Estimates, from a fitted model

Columns: ML-estimated work function [electron volts]; ML-estimated enthalpy of formation [eV/atom]; ML-estimated Debye temperature Θ_D [K]
Ga1 O1 5.05, -1.99, 375
Cu0.99Fe0.01Bi2O4 5.73, -1.19, 245
KB5.2164N0.4536 3.35, -0.29, 832
La0.51Ca0.49B6 2.78, -0.46, 894
Mn1 S5 Se2 5.02, -0.23, 191
Bi1.98Ca0.02Te3 5.22, -0.17, 161
Br3CH6NSi 4.80, -0.55, 181
SnH5CCl3N2 5.00, -0.49, 200
Yb3Ho6MnSb15P 4.14, -0.89, 206
Nb0.1Zr0.9C0.91 3.83, -1.05, 685
Sr0.9Co0.1O 2.81, -2.85, 400
V0.95Mn0.05 4.26, -0.05, 402
Ba1 F1 Mn1 Se1 3.52, -2.40, 256
As1 In1 S4 5.29, -0.35, 203
La0.5Sr0.5B6 2.63, -0.47, 846
Fe2AgO4 5.35, -1.28, 340
WTe1.6Se0.4 4.87, -0.23, 154
La0.1Sr0.9B6 (Pm-3m, #221) 2.91, -0.47, 801
Cr1 O6 P2 5.51, -2.42, 515
Ca3 O1 Tc1 2.73, -1.20, 334
Se0.01S0.99 5.10, -0.02, 184
HoB6 4.65, -0.44, 614
Bi1 P2 Se6 Zn1 5.28, -0.31, 177